Estimated by a model fitted to DFT

With ML-HSE06, we obtain for F on O's site next to Si on O's site in monoclinic ZrO2 (P21/c) (remark: shallow levels aren't counted) an ε(+1/−1) − Ev of 3.08 eV.
Calculations on the sodium-strontium pair (NaHf–SrHf) in monoclinic hafnium zirconate (HfZrO₄) (Pc) (an ordered alloy) with ML-estimated HSE06 (remark: shallow levels aren't counted) yield an ε(0/−1) − Ev of 1.02 eV.
With ML-estimated HSE06, we obtain for As on O's site next to interstitial K in α-quartz SiO2 (P3221) (remark: shallow levels aren't counted) an ε(0/−2) − Ev of 7.16 eV.
With ML-HSE06, we obtain for W on B's site next to Zn on B's site in BN (F-43m) (remark: shallow levels aren't counted) an ε(+1/0) − Ev of 3.19 eV.
With ML-HSE06, we obtain for the arsenic-platinum pair (AsSi–PtSi) in 4H-carborundum (remark: shallow levels aren't counted) an ε(+1/0) − Ev of 1.02 eV.
With ML-estimated HSE06, we obtain for K on Hf's site next to a vacancy of O in monoclinic HfO2 (P21/c) (remark: shallow levels aren't counted) an ε(+2/+1) − Ev of 0.53 eV.
Calculations on the boron-magnesium pair (BTi–MgTi) in rutile (titanium(IV) oxide) with estimated HSE06 (remark: shallow levels aren't counted) yield an ε(0/−1) − Ev of 0.6 eV.
With estimated HSE06, we obtain for the lanthanum-phosphorus pair (LaSi–PSi) in hafnon (hafnium(IV) silicate) (remark: shallow levels aren't counted) an ε(+3/+2) − Ev of 0.09 eV.